Approximate values: calculated results with some random noise added.

For R-3c IrF3(10-14) on Pm-3m BaSnO3(110), approximate r2SCAN+rVV10 with HSE06 band edges gives the conduction band lineup (IrF3 measured from BaSnO3) as about 2.65 eV.
For the bulk-to-site segregation energy of the S-on-Si substitution with 6 Ti and 2 Si neighbours in the film of the a-Ti0.50Si0.50-on-Si contact (site 5, sample 6), approximate r2SCAN (Ansatz, on VASP's structure) yields -2.45 eV.
For the ΔE_seg (In0.5Al0.5P bulk → interface) of the fluorine interstitial at the interface between In0.5Al0.5P and the In0.5Ga0.5P(001) substrate (at a coverage of 1.55 × 10¹⁴ atoms cm⁻²), approximate r2SCAN yields about 0.00 eV.
For the Li interstitial at the interface between GaAs and the Ge(110) substrate (at a coverage of 1.46 × 10¹⁴ atoms cm⁻²), the approximate r2SCAN E_seg (from bulk Ge) is about 0.0 eV.
According to approximate HSE06, the (−1/0) charge transition level above the VBM for a complex of a substitutional titanium impurity at the gallium site and a substitutional nitrogen impurity at the oxygen site in beta-gallium(III) oxide (C2/m, No. 12) (remark: at or just beyond a band edge in HSE06) equals about 4.2 eV.
Approximate r2SCAN+rVV10 predicts the rigid work of separation for monolayer phosphorene on VS2 to be about 0.54 J/m2.
Method: approximate r2SCAN+rVV10 with HSE06 band edges; property: valence band lineup (Bi2OS2 measured from GeTe); structure: the Bi2OS2 (001)/cubic GeTe (100) heterojunction; value: about -1.4 eV.
What does approximate r2SCAN give for the E(d = 4.7 Å) − E(nearest pair) for q = -3 (lowest found) of N on Se's site next to a vacancy of Zn in zinc-blende ZnSe (F-43m) (remark: N_Se–v_Zn can rearrange into a lower defect)? about -0.7 eV.
With exchange and correlation described by approximate HSE06, the (+1/+2) charge transition level above the VBM for a complex of a fluorine vacancy defect and a substitutional yttrium impurity at the calcium site in cubic CaF2 (calcium fluoride) (Fm-3m, No. 225) is 6.73 eV.
Approximate r2SCAN | Co migration by the interstitial mechanism in C (Fd-3m, diamond-cubic, charge 0, unpaired electrons: 1) | ΔEm for 3D migration | about 0.96 eV
Within approximate PBE0, the binding energy Eb (positive if bound) for Cl_O^• + Ge_Ga^• ⇌ (Cl_O-Ge_Ga)^•• for a complex of a substitutional germanium impurity at the gallium site and a substitutional chlorine impurity at the oxygen site in β-gallium(III) oxide (C2/m, No. 12) comes to -0.87 eV.
The approximate r2SCAN diffusional activation energy for Vac_Ti-mediated Au_Ti diffusion in hcp titanium is about 3.26 eV.
The E(d = 3.43 Å) − E(nearest pair) for q = +2 (lowest found) that approximate r2SCAN assigns to F on O's site next to Zr on Al's site in alpha-Al2O3 (R-3c) is about 0.1 eV.
As for MgS0.1875Te0.8125/Cd0.5625Mg0.4375Te on CdTe(001), the conduction band lineup (Cd0.5625Mg0.4375Te measured from MgS0.1875Te0.8125) with approximate HSE06 + SOC comes out at -0.4 eV.
Estimated metastable (−2/−1) charge transition level below the CBM for a complex of a zinc vacancy defect and a zinc vacancy defect in ZnSe (zinc selenide) (remark: v_Zn–v_Zn can rearrange into a lower defect) (approximate HSE06): 1.29 eV.
